Estimated by a model fitted to DFT

Formula & Method & Remark & W_sep [J/m²] \\
\hline
wolframite-type ZnWO4(110) covered by tetragonal PdHg(110) & ML-estimated r2SCAN+rVV10 & this method failed a lab check: work of separation & 0.81 \\
γ-Ni(111) covered by hexagonal Zr(10-10) & ML-estimated r2SCAN+rVV10 & - & 4.25 \\
P63/mmc Pr(0001) on P42/mnm TiO2(100) & ML-estimated r2SCAN+rVV10 & this method failed a lab check: work of separation & 1.91 \\
cubic CuBr(110) covered by tetragonal InGaAs2(001) [zincblende (100)] & ML-estimated r2SCAN+rVV10 & - & 0.54 \\
Pt3Sn(111) on C(0001) (graphite structure) & ML-estimated r2SCAN+rVV10 & this method failed its lab check & 0.44 \\
tetragonal Mo2N(001) covered by cubic TiC(100) & ML-estimated r2SCAN+rVV10 & - & 4.63 \\
NaCl-type LiI(110) covered by tetragonal ZnSnAs2(110) & ML-estimated r2SCAN+rVV10 & - & 0.59 \\
cubic Nb3Al2C(110) covered by inverse perovskite Ti3AlN(110) & ML-estimated r2SCAN+rVV10 & - & 4.22 \\
tetragonal ZnGeAs2(100) covered by Cu3Au-type HfIr3(100) & ML-estimated r2SCAN+rVV10 & this method failed a lab check: work of separation & 3.48 \\
rhombohedral IrF3(0001) covered by antifluorite K2Te(111) & ML-estimated r2SCAN+rVV10 & - & 1.14 \\
I4/mmm Hf3Te2(001) on Pnma YCuS2(100) & ML-estimated r2SCAN+rVV10 & this method failed a lab check: work of separation & 0.3 \\
hcp Er(10-10) covered by trigonal Ti3O(0001) & ML-estimated r2SCAN+rVV10 & - & 3.24 \\
rhombohedral BiFeO3(11-20) covered by cubic YB6(110) & ML-estimated r2SCAN+rVV10 & this method failed a lab check: work of separation & 2.83 \\
P63/mmc Hf(10-11) on Pm-3m LaPb3(100) & ML-estimated r2SCAN+rVV10 & - & 2.39 \\
tetragonal InGaSb2(100) [zincblende (110)] covered by tetragonal MgF2(100) & ML-estimated r2SCAN+rVV10 & - & 0.23 \\
B2 TmTl(110) covered by hexagonal MoC(10-11) & ML-estimated r2SCAN+rVV10 & - & 2.96 \\
pyrite-type PdSb2(111) covered by cubic TiRu(110) & ML-estimated r2SCAN+rVV10 & - & 2.92 \\
monoclinic HgCdO2(100) covered by wurtz-stannite Cu2MgSiSe4(110) & ML-estimated r2SCAN+rVV10 & - & 0.76 \\
orthorhombic PbO(100) covered by B2 NdHg(111) & ML-estimated r2SCAN+rVV10 & this method failed a lab check: work of separation & 0.89 \\
SnSe(010) [Cmcm] covered by hexagonal PtSb(10-10) & ML-estimated r2SCAN+rVV10 & this method failed a lab check: work of separation & 0.48 \\
polar orthorhombic ZrO2(100) covered by cubic PdCu3(110) & ML-estimated r2SCAN+rVV10 & this method failed a lab check: work of separation & 1.3 \\
body-centered cubic V(111) covered by tetragonal Hf2Ge(101) & ML-estimated r2SCAN+rVV10 & - & 3.95 \\
tetragonal CdSiAs2(110) covered by orthorhombic Cu3Ge(001) & ML-estimated r2SCAN+rVV10 & this method failed a lab check: work of separation & 1.39 \\
Y-terminated YB2(11−21)–Sc(0001) interface & ML-estimated r2SCAN+rVV10 & this method has passed no lab check, and failed one on pairs that react & 2.07 \\
P-3m1 ZrS2(0001) on R3m MoS2(0001) & ML-estimated r2SCAN+rVV10 & - & 0.28 \\
body-centered cubic V(110) covered by B2 ThTe(110) & ML-estimated r2SCAN+rVV10 & - & 2.72 \\
Pnma LaInO3(100) on Pnma LaScO3(100) & ML-estimated r2SCAN+rVV10 & - & 2.79 \\
W2C(111)–Rh(111) interface & ML-estimated r2SCAN+rVV10 & this method has passed no lab check, and failed one on pairs that react & 4.45 \\
tetragonal TlInTe2(100) covered by face-centered cubic Al(100) & ML-estimated r2SCAN+rVV10 & this method failed a lab check: work of separation & 0.43 \\
hexagonal Ru(0001) covered by C11b TaNi2(112) & ML-estimated r2SCAN+rVV10 & - & 4.84 \\
I4/mmm Mn2Au(001) on I41md NbP(001) & ML-estimated r2SCAN+rVV10 & - & 4.59 \\
tetragonal ZrS(001) covered by hexagonal Dy(0001) & ML-estimated r2SCAN+rVV10 & - & 1.81 \\